Surrogate-model predictions

{"compound": "monoclinic zirconium oxide", "space_group": "P21/c, No. 14", "system": "Ti–Nb complex (Ti_Zr–Nb_Zr)", "method": "surrogate HSE", "binding energy (positive if they attract) (between neutral defects) [eV]": 0.36}
{"compound": "HfZrO4", "space_group": "Pc", "system": "Ta on Zr's site next to Zn on Zr's site, an ordered alloy", "method": "ML-HSE", "binding energy (positive if they attract) (Ta_Zr(+1) + Zn_Zr(0) → Ta_Zr–Zn_Zr(+1)) [eV]": 0.29}
{"compound": "gallium(III) nitride", "system": "H–Ti complex (H_i–Ti_Ga)", "method": "surrogate HSE", "remark": "shallow levels aren't counted", "transition level above valence band (+2/0) [eV]": 2.05}
{"compound": "indium(III) phosphide", "system": "interstitial Cr (Cr_i) diffusion, q = +2", "method": "ML-estimated HSE", "migration barrier [eV]": 0.99}
{"compound": "Si2N2O", "space_group": "Cmc21", "system": "In on Si's site next to Y on Si's site", "method": "estimated HSE", "binding energy (positive if they attract) (Fermi level at the conduction band's bottom) [eV]": -0.75}
{"compound": "In2O3", "space_group": "Ia-3", "system": "Ti migration by the interstitial mechanism, bixbyite, charge +3", "method": "surrogate r²SCAN", "migration barrier [eV]": 1.31}
{"compound": "La2O3", "space_group": "P-3m1", "system": "Re migration by the vacancy mechanism, hexagonal, on La's site, paired with a vacancy of La, charge -4", "method": "ML-r²SCAN", "migration barrier [eV]": 1.99}
{"compound": "alpha-quartz SiO2", "space_group": "P3221", "system": "interstitial H next to interstitial Li", "method": "estimated HSE", "binding energy (positive if they attract) (between neutral defects) [eV]": 4.66}
{"compound": "gallium antimonide", "system": "vacancy-mediated W diffusion on the Ga sublattice, q = -1", "method": "ML-estimated HSE", "migration barrier [eV]": 1.98}
{"compound": "aluminum nitride", "system": "Zr–Lu complex (Zr_Al–Lu_Al)", "method": "ML-HSE", "binding energy (positive if they attract) (Lu_Al(0) + Zr_Al(-1) → Lu_Al–Zr_Al(-1)) [eV]": 0.59}
{"compound": "cubic yttrium(III) oxide", "system": "Ni–Mg complex (Ni_i–Mg_Y)", "method": "ML-predicted HSE", "binding energy (positive if they attract) (between neutral defects) [eV]": 3.1}
{"compound": "diamond cubic Si", "space_group": "Fd-3m", "system": "N on Si's site next to interstitial Na", "method": "ML-predicted HSE", "binding energy (positive if they attract) (N_Si(0) + Na_i(+1) → N_Si–Na_i(+1)) [eV]": 0.31}